Estimates, from a fitted model

Columns: ML-estimated average volume per atom [Å³]; ML-estimated modulus of rigidity [GPa]; ML-estimated enthalpy of formation [eV per atom]; ML-estimated Young's modulus [GPa]; ML-estimated melting point [K]
GaCdTe4In | 32.7 16.4 -0.45 41.6 1046
K3BFeP3 | 25.5 12.6 -0.50 32.1 1055
tetragonal Dy2V2Pb (P4/mbm) | 22.3 38.5 -0.28 98 1578
orthorhombic K2CuCoH7 (Imma) | 11.78 16.0 -0.16 40.9 665
PrInAg | 24.6 29.5 -0.48 79 1264
MnKF5·2H2O | 11.28 11.3 -1.98 28.7 566
SrPr2NiO5 | 14.19 64 -2.98 159 2178
Rb0.7Cs0.3VOF3 | 16.55 14.4 -2.97 36.1 929
SmAgBi2 | 26.2 25.2 -0.60 67 1214
CaCeF6 | 15.01 26.0 -4.03 69 1061
LiRb3Mo2O8 | 18.53 12.3 -2.23 31.3 1069
RbPdI3O9 | 16.64 14.3 -0.60 37.3 697
HoRhAl | 18.73 35.6 -0.91 100 1652
Dy2Ge3PdN2O12 | 13.90 33.3 -1.91 88 1296
CaBiBr0.2Cl0.8O2 | 19.37 21.8 -2.17 56 1317
EuNO4 | 12.45 27.4 -1.69 72 953
InSBr | 27.1 12.5 -0.90 31.7 944
Li3H2IrO6 | 9.44 27.7 -1.39 71 775
SrH10Ti2Nb2O4 | 9.31 41.5 -1.17 104 948
Rb3FeO2 | 24.4 10.9 -1.28 29.6 1028
AlBrSb2S2Cl4 | 27.1 8.9 -1.01 22.2 538
La2TmBrO4 | 18.13 38.0 -3.65 99 2153
tetragonal TmBe2Al2 (P4/nmm) | 15.31 67 -0.33 161 1621
RbRuC2O4F | 16.23 13.6 -1.57 33.3 825
ZnRu2O4 | 10.94 57 -1.25 157 1689
InSiP3 | 20.0 37.4 -0.25 95 1163
F2NS2B3 | 15.49 11.6 -1.52 29.1 563
Rb2CuS2 | 29.3 10.1 -0.95 26.9 915
Li2.496Tl0.624PO4 | 11.60 28.0 -2.43 70 1088
monoclinic Gd3Si2S8Cl (C2/c) | 22.0 26.3 -1.74 67 1497
AgPdCl3O9 | 14.84 8.9 -0.16 23.7 451
N4ZnAs2 | 13.02 57 0.11 145 1070